Note: every value here is a machine-learned estimate of the named method's result; none was calculated or measured. Some random noise has been added.

Q: What is the surrogate HSE06 complex binding energy (sum of the two neutral formation energies minus that of the neutral pair) for the N_O substitutional defect and one Ru atom in an interstitial position side by side in monoclinic HfO2? A: about 3.7 eV.
Surrogate HSE06 | one Ni atom in an interstitial position and one In atom in place of a host Hf atom on neighbouring sites in polar orthorhombic HfO2 | pair dissociation energy (energy needed to split the neutral pair into isolated neutral defects) | about 5.0 eV
If you need the neutral-state binding energy for a defect pair in ZrSiO4 (I41/amd) with an interstitial Hf atom next to C substituting for Zr, surrogate HSE06 gives 8.0 eV.
Within surrogate HSE06, the pairing energy (isolated neutral defects minus neutral pair, positive if bound) for the 1NN complex of an interstitial Ti atom with the Cu_Al substitutional defect in zinc-blende AlAs comes to 3.1 eV.
The surrogate HSE06 number for the pair binding energy of the 1NN complex of the Zn interstitial with the O_As substitutional defect in zinc-blende AlAs (remark: all defects neutral) is 1.4 eV.
If surrogate HSE06 is used for Na at an interstitial site paired with substitutional Sr on the In site at nearest-neighbour distance in zinc-blende InP, the resulting neutral-pair binding energy (positive when the pair is more stable than its separate neutral parts) is 1.6 eV.
If surrogate HSE06 is used for a complex of O on the Se sublattice and an extra Mn atom between lattice sites at nearest-neighbour separation in zinc-blende ZnSe, the resulting pair binding strength (energy by which the neutral pair lies below its separate neutral constituents) is 0.8 eV.
With the surrogate HSE06 functional, the binding energy for a complex of F occupying one O site and Ru on the Be sublattice at nearest-neighbour separation in BeO (P63mc) (remark: all defects neutral) works out to about 1.24 eV.
